Formula & Theory & Remark & Predicted Tauc gap [eV] \\
\hline
amorphous Si$_{15.2}$Zr$_{13.4}$Zn$_{8.5}$O$_{57.2}$N$_{5.7}$ & ML-r²SCAN with HSE06's shift & a learned potential made the glass; this method failed a lab check & 4.64 \\
amorphous Si$_{16.7}$B$_{13.1}$Zr$_{5.7}$O$_{64.5}$ & ML-r²SCAN with HSE06's shift & a learned potential made the glass; this method failed a lab check & 6.07 \\
amorphous Si$_{35.1}$Zr$_{5.7}$O$_{14.2}$N$_{45}$ & ML-r²SCAN with HSE06's shift & a learned potential made the glass; this method failed a lab check & 3.59 \\
amorphous B$_{29}$Al$_{9.1}$Zr$_{1.6}$O$_{60.3}$ & ML-r²SCAN with HSE06's shift & a learned potential made the glass; this method failed a lab check & 6.34 \\
amorphous La$_{22.6}$Al$_{20.8}$O$_{39.6}$N$_{17}$ & ML-r²SCAN with HSE06's shift & a learned potential made the glass; this method failed a lab check & 3.67 \\
amorphous Te59Ge27Nb8La6 oxide & ML-r²SCAN with HSE06's shift & a learned potential made the glass; this method failed a lab check & 3.80 \\
amorphous Zr96S4 oxide & ML-r²SCAN with HSE06's shift & a learned potential made the glass; this method failed a lab check & 5.00 \\
amorphous Zn19Ge81 & ML-r²SCAN with HSE06's shift & a learned potential made the glass; this method failed a lab check & 0.53 \\
amorphous gallium-germanium-selenium (10 at.% Ga, 13 at.% Ge and 77 at.% Se) & ML-r²SCAN with HSE06's shift & a learned potential made the glass; this method failed a lab check & 1.54 \\
amorphous Zr$_{26.2}$Zn$_{10.7}$O$_{63.1}$ & ML-r²SCAN with HSE06's shift & a learned potential made the glass; this method failed a lab check & 5.01 \\
amorphous Al51In23Mg14Mo12 oxide & ML-r²SCAN with HSE06's shift & a learned potential made the glass; this method failed a lab check & 3.97 \\
amorphous Ti$_{17.3}$Te$_{16}$O$_{66.7}$ & ML-r²SCAN with HSE06's shift & a learned potential made the glass; this method failed a lab check & 3.61 \\